ML-r²SCAN predicts that Cu3SiO2(PO4)2 (space group P21/m) (at 300 K) has a frequency below which heat is carried (50%) of 55 cm-1. ML-r²SCAN predicts that Ag8 Cd1 Mg7 O48 Pr14 Sm2 (space group P21/c) (evaluated at temperature T = 300 K) has a frequency below which heat is carried (50%) of 47 cm-1. ML-r²SCAN gives Bi2 Hg1 Pt1 Se6 (space group P21/c) (evaluated at temperature T = 300 K) a frequency below which heat is carried (50%) of 23 cm-1. ML-r²SCAN gives Hg2 O3 Zn1 (space group P-3m1) (evaluated at temperature T = 300 K) a frequency below which heat is carried (50%) of 52 cm-1.